| formula | theory | remark | W_sep [J m⁻²] |
|---|---|---|---|
| HfNBr homobilayer | ML-r2SCAN+rVV10 | this method failed a lab check | 0.25 |
| AsI3 homobilayer | ML-r2SCAN+rVV10 | this method failed a lab check | 0.21 |